Machine-learning estimates, not calculations

* wurtzite aluminum nitride, Ga_Al–Sn_Al complex: ML-estimated hybrid DFT (HSE06) binding energy Eb (positive = bound) for EF at midgap 0 eV
* orthorhombic hafnia (space group Pca21, orthorhombic), Mg_Hf–Ni_i complex: estimated hybrid DFT (HSE06) binding energy Eb (positive = bound) for (Mg_Hf-Ni_i) (q = +1) formed from Mg_Hf (q = -2) + Ni_i (q = +3) 2.29 eV
* diamond cubic silicon (space group Fd-3m, cubic), Cr_i–F_i complex: ML-predicted hybrid DFT (HSE06) binding energy Eb (positive = bound) for (Cr_i-F_i) (q = +2) formed from Cr_i (q = +1) + F_i (q = +1) -0.07 eV
* rutile SnO2 (space group P42/mnm), In on Sn's site next to Se on O's site: surrogate hybrid DFT (HSE06) binding energy Eb (positive = bound) for neutral pair from neutral constituents 1.17 eV
* monoclinic ZrO2 (space group P21/c), Sb on Zr's site next to a vacancy of O: estimated hybrid DFT (HSE06) binding energy Eb (positive = bound) for EF at midgap -0.11 eV
* cubic scandia, Ca_Sc–Si_Sc complex: ML-estimated hybrid DFT (HSE06) binding energy Eb (positive = bound) for (Ca_Sc-Si_Sc) (q = +2) formed from Ca_Sc (q = +1) + Si_Sc (q = +1) 0.62 eV
* 3C-SiC (space group F-43m), Be on Si's site next to Bi on C's site: ML-hybrid DFT (HSE06) binding energy Eb (positive = bound) for neutral pair from neutral constituents 4.45 eV
* zinc-blende ZnTe, Sr_Zn–Zr_Zn complex: estimated hybrid DFT (HSE06) binding energy Eb (positive = bound) for (Sr_Zn-Zr_Zn) (q = +2) formed from Sr_Zn (q = 0) + Zr_Zn (q = +2) 0.08 eV